Surrogate-model predictions

Al2O3 in C2/m, Sn(i)^+2, θ-phase
functional: estimated r2SCAN
migration barrier: 1.23 eV

In0.5Ga0.5As, with In and Ga in alternate (001) planes (the real alloy is mostly random), Nb atom at an interstitial site [0]
functional: surrogate r2SCAN
long-range migration barrier: 0.93 eV

m-HfO2, N atom occupying an O site beside Lu substituting for Hf
functional: ML-HSE06
remark: shallow levels aren't counted
+2/+1 level, VBM-referenced: 1.53 eV

zinc-blende SiGe in F-43m, complex of O substituting for Si and a F interstitial, an ordered alloy
functional: estimated HSE06
remark: shallow levels aren't counted
ε(+1/0) above the valence band maximum: 0.78 eV

zinc-blende GaAs in F-43m, S_As-Ti_Ga complex
functional: surrogate HSE06
complex binding energy for total charge 0: 0.3 eV

AlN in P63mc, P atom at an interstitial site in the +3 charge state, wurtzite
functional: estimated r2SCAN
migration enthalpy: 1.55 eV

3C-SiC in F-43m, complex of Be at a Si site and Zn replacing a C atom
functional: ML-estimated HSE06
remark: shallow levels aren't counted
(+1/0) level measured from the valence band maximum: 0.49 eV

CaF2 in Fm-3m, migration of interstitial La, fluorite-type, charge +3
functional: ML-HSE06
migration energy: 2.71 eV

h-BN in P63/mmc, Y at a B site next to a Fe interstitial
functional: ML-HSE06
binding energy (positive if they attract) (Y_B(-1) + Fe_i(-1) → Y_B–Fe_i(-2)): 1.5 eV

α-quartz SiO2, C_O-Zn_Si complex
functional: ML-HSE06
binding energy with the Fermi level at mid-gap: 1.98 eV

monoclinic ZrO2, first-neighbour pair formed by an interstitial Cu atom and a single N interstitial
functional: ML-HSE06
energy lowering upon pairing, Cu_i(+1) + N_i(0) → Cu_i–N_i(+1): 0.76 eV

YOF, interstitial Si [+4], rhombohedral
functional: ML-r2SCAN
migration enthalpy: 2.08 eV